{"compound": "HfPbTl2S4", "space_group": "C2/c", "system": "scandium at an interstitial site (Sc_i), in the growth regime where the defect forms most readily", "method": "ML-r²SCAN+rVV10 with HSE06 band edges", "remark": "further charges may be stable", "formation energy with Fermi level in mid gap [eV]": 2.19}
{"compound": "Tl2Te2Se", "space_group": "Pmc2_1", "method": "ML-HSE", "estimated band gap [eV]": 0.63}
{"compound": "Nowotny–Juza LiZnN(110)/cubic SrTe(100) heterojunction, coincidence cell 2", "method": "ML-r²SCAN+rVV10 with HSE06 band edges", "valence offset (film less substrate) [eV]": 0.18}
{"compound": "Hf0.59Y0.21B0.11Zr0.09O1.84 glass", "method": "ML-r²SCAN with HSE06's shift", "remark": "a learned potential made the glass; this method failed a lab check", "estimated Tauc gap [eV]": 5.46}
{"compound": "NiMgSb(1 1 0) surface", "space_group": "F-43m", "method": "ML-r²SCAN+rVV10", "work function [eV]": 4.30}
{"compound": "SbZnCu2", "space_group": "C2/m", "method": "ML-r²SCAN", "bulk modulus [GPa]": 82}
{"compound": "PdTe7P2", "space_group": "I4/mmm", "method": "ML-r²SCAN", "bulk modulus [GPa]": 47.4}
{"compound": "Hf3Ge5As", "space_group": "C2", "system": "(001) surface", "method": "an ML model of the study of adsorption in HSE06+D4 (starting from r²SCAN+rVV10's structures)", "adsorption energy of H by HSE06+D4 [eV]": -0.22}
{"compound": "IrPt2Zn4", "space_group": "Cmmm", "method": "ML-r²SCAN", "plasma frequency [eV]": 5.18}
{"compound": "ordered BaOLiI0.5Br0.5", "space_group": "P3m1", "method": "ML-r²SCAN", "hole mass [m_e]": 3.02}
{"compound": "NbC/Ge(111) metal-semiconductor junction", "method": "ML-r²SCAN", "interface energy [J/m²]": 0.84}
{"compound": "MgSeO4", "space_group": "I-4", "system": "neutral Se vacancy, Se-rich", "method": "ML-r²SCAN", "defect formation energy [eV]": 7.63}
{"compound": "Hf(0001)/orthorhombic perovskite-structured LaInO3(100) interface", "method": "ML-r²SCAN+rVV10", "remark": "this method failed a lab check", "work of separation [J/m²]": 3.67}
{"compound": "IrAg2MgF8(0 0 1) surface", "space_group": "P2/m", "method": "ML-r²SCAN", "work function [eV]": 5.91}
{"compound": "Al0.375Ga0.625As0.5625Sb0.4375/Al0.625Ga0.375As on InP(001)", "method": "ML-HSE06 with spin–orbit coupling", "remark": "this method failed a lab check", "electron barrier from the first layer into the second [eV]": -0.06}
{"compound": "Ta0.84Hf0.13Ti0.03O2.42 glass", "method": "ML-r²SCAN+rVV10", "remark": "a learned potential made the glass", "Young's modulus [GPa]": 97}